Properties predicted by machine learning for materials that may not exist (not first-principles results)

1. Ca4Mg2Ge3N8 (I-42d): ML-HSE06 electronic contribution to the dielectric constant 4.75
2. Pb3V2O8 (P4332): ML-r2SCAN+U K0 48.6 GPa
3. R-3m Th3N4(0001) on P63/mmc LiNbO2(0001), fit 2: ML-r2SCAN+rVV10 with HSE06 band edges hole barrier from Th3N4 into LiNbO2 -1.62 eV
4. Sc3Tl3Cd8Sn3Hg2Se19 (P-1): ML-HSE06 estimated E_gap 1.31 eV
5. Pb2FePuO8 (Cmmm), neutral V_O, O-rich limit: ML-r2SCAN energy of formation 1.96 eV
6. amorphous Cu65Nb35 oxynitride with 27% N: ML-r2SCAN (remark: a learned potential made the glass) ε(0) 21.6
7. Yb4Sb3AsS4 (Pmm2): ML-r2SCAN+rVV10 average linear thermal expansivity at T = 300 K 13.7 ppm/°C
8. monolayer arsenene on TaSe2: ML-r2SCAN+rVV10 work per unit area to rigidly separate the interface 0.29 J m-2
9. CrAgAl2 (Pm), Ag/Al site exchange, charge: 0: ML-r2SCAN formation energy of a pair of neighbouring anti-site defects 0.16 eV
10. monolayer MoSi2N4/Cu (100) interface: ML-r2SCAN+rVV10 with HSE06 band edges (remark: this method failed a lab check) Schottky barrier to the conduction band 0.13 eV
11. Si/AlAs0.9375P0.0625 on Si0.875Ge0.125(001): ML-HSE06 + SOC (remark: this method failed a lab check) hole barrier from Si into AlAs0.9375P0.0625 0.12 eV
12. Sc2TaFe12NiP15 (P-31c): ML-r2SCAN K0 157 GPa
13. a-Co0.81Si0.06B0.13: ML-r2SCAN (remark: a learned potential made the glass) energy of formation ΔEf 0.02 eV atom⁻¹
14. CsIrO2 (C2/c): ML-r2SCAN+rVV10 estimated E_gap 1.00 eV
15. film of ZrGe on F-terminated diamond (001): ML-r2SCAN with HSE06 band edges (remark: this method failed a lab check) Schottky barrier to the conduction band 0.61 eV
16. NaCo2(NO3)2(OH)·H2O (P-1): ML-r2SCAN+U+rVV10 K0 44.9 GPa
17. EuCl2 (Fm-3m), (111) surface: an ML model of the study of adsorption in HSE06 (starting from r2SCAN's structures) CO adsorption energy (HSE06) -0.14 eV
18. MgPtF6 (P-1): ML-r2SCAN (remark: without LO-TO splitting) highest phonon wavenumber at q = 0 (without LO–TO splitting) 630 cm⁻¹
19. Mg2GeSiP4 (I-4): ML-DD-r2SCANH with spin-orbit coupling estimated E_gap 2.34 eV
20. Hf5C4O (Immm): ML-r2SCAN estimated E_gap 0.00 eV
21. Be8BPO6N4 (P21): ML-HSE06 estimated E_gap 7.09 eV
22. (100) mullite-type Bi2Ga4O9 surface, from the bulk band edges: ML-r2SCAN+U IP 5.36 eV
23. Cs4InSe3 (C2/m), neutral Se vacancy, Se-rich: ML-r2SCAN+rVV10 energy of formation 2.76 eV
24. film of RhSb on AlN (0001): ML-r2SCAN with HSE06 band edges (remark: this method failed a lab check) Schottky barrier to the conduction band 2.20 eV